Approximate values: calculated results with some random noise added.

Note on the Ge–O complex (Ge_Zr–O_i) in monoclinic ZrO2 (#14): trap level Et − Ev (−2/0) with approximate PBE0 is about 2.5 eV.
As for the W–O complex (W_In–O_i) in ZnGaInO4 (#10, ordered alloy structure) (remark: the host may rearrange around W_In–O_i(0)), the trap level Et − Ev (0/+1) with approximate DFT-HSE06 comes out at about 2.64 eV.
For the Si–vacancy complex (SiHf–VZr) in ordered Hf0.5Zr0.5O2 (#7, ordered alloy structure) (remark: the host may rearrange around Si_Hf–v_Zr(-1); Si_Hf–v_Zr(-4) may not be converged; Si_Hf–v_Zr can rearrange into a lower defect), approximate DFT-r2SCAN gives the trap level Et − Ev (−4/−1) as about 0.8 eV.
For the trap level Et − Ev (0/+1) of Al on Si's site next to As on Si's site in alpha-quartz SiO2 (P3221), approximate DFT-HSE06 yields about 0.07 eV.
If you need the trap level Et − Ev (+1/+2) for the Ti–Zn complex (TiGa–ZnGa) in β-Ga2O3, approximate DFT-HSE06 gives about 0.14 eV.
The entry for the N–vacancy complex (NO–VO) in rutile GeO2 (#136) records the approximate DFT-HSE06 trap level Et − Ev (−1/+1) as 3.16 eV.
System: the F–Zr complex (FO–ZrY) in bixbyite Y2O3; functional: approximate PBE0; acceptor ionization energy (−1/0): 5.98 eV.
